# Estimates from a network trained on simulations for real and hypothetical materials (not calculations)

## GeSeS (space group P21/c), Ge vacancy
ML-r2SCAN+rVV10 with HSE06 band edges results
remark: further charges may be stable
transition level above valence band (0/-1): 1.70 eV

## InNiPd (space group Ibca)
ML-r2SCAN+rVV10 results
energy of formation: -0.25 eV per atom

## Ni2Ge contact on ZnTe(110)
ML-r2SCAN results
interface energy: 1.21 J/m²

## orthorhombic Cd2Y (space group Cmmm, no. 65)
ML-r2SCAN results
estimated band gap: 0.00 eV

## monoclinic Ag2Se3Sn (space group P2_1/c, no. 14), tin self-interstitial
ML-r2SCAN with HSE06 band edges results
remark: further charges may be stable
transition level above valence band (0/-1): 0.92 eV

## monoclinic Ga8H6O15 (space group C2/m, no. 12)
ML-r2SCAN+U+rVV10 results
energy of formation: -1.81 eV per atom

## monoclinic As2O5PtSr (space group C2/c, no. 15), arsenic self-interstitial
ML-r2SCAN with HSE06 band edges results
remark: further charges may be stable
transition level above valence band (+1/0): 1.75 eV

## amorphous Al41La41Si18 oxide
an ML model of a learned potential results
density: 4.42 g/cm³

## Ba2SnO4 (space group P21/c), Cl on O's site, in the growth that favours it most
ML-r2SCAN with HSE06 band edges results
remark: further charges may be stable
formation energy with Fermi level in mid gap: 1.19 eV

## triclinic AlGe3N5Si2 (space group P-1, no. 2)
ML-r2SCAN results
mean linear thermal expansion at 300 K: 4.6 ppm/K

## Rb2Pd3Te4 (space group R3m)
ML-r2SCAN+rVV10 results
shear modulus: 10.2 GPa

## ScPt8 (space group I4/mmm), (301) surface
ML-RPBE results
adsorption energy of N by RPBE: 0.35 eV

## triclinic Al2La6Mg3Te17Zn3 (space group P-1, no. 2)
ML-r2SCAN+rVV10 results
estimated band gap: 0.80 eV

## Sn(100)/Bi2Te3 monolayer junction
ML-r2SCAN+rVV10 with HSE06 band edges results
remark: this method failed a lab check
electron barrier: -0.65 eV

## orthorhombic Al2LaPt12Sc (space group Ccce, no. 68)
ML-r2SCAN results
estimated band gap: 0.00 eV

## film of orthorhombic ZnSb(100) on C15 YPt2(111)
ML-r2SCAN+rVV10 results
remark: this method failed a lab check
work of separation: 2.38 J/m²

## KRhIO6 (space group P312)
ML-r2SCAN results
electronic permittivity: 4.47

## tetragonal CoP2O6 (cobalt(II) metaphosphate) (space group P4_2/mnm, no. 136), (001) face
ML-r2SCAN+U results
surface energy: 0.93 J/m²

## hexagonal Ca2CoGe3 (space group P6/mmm, no. 191), Ge_Co + Co_Ge antisite pair, charge: 0
ML-r2SCAN results
energy to exchange two nearby atoms: 1.45 eV

## orthorhombic AgNbS3 (space group Cmcm, no. 63), Ag_Nb + Nb_Ag antisite pair, charge: 0
ML-r2SCAN results
energy to exchange two nearby atoms: 3.94 eV

## orthorhombic TeO2 (tellurium(IV) oxide) (space group Fdd2, no. 43), nitrogen on the oxygen site
ML-r2SCAN with HSE06 band edges results
remark: further charges may be stable
transition level above valence band (0/-1): 1.34 eV

## cubic CsPbBr3(110) deposited on β-ZrMo2O8(11-1)
ML-r2SCAN+rVV10 with HSE06 band edges results
valence offset (film less substrate): 3.51 eV

## ZrTaCo2 (space group P21/m), (10-1) surface
ML-r2SCAN results
surface energy: 2.18 J/m²

## monoclinic Mg2Tl3Y3 (space group C2, no. 5)
ML-r2SCAN results
bulk modulus: 56 GPa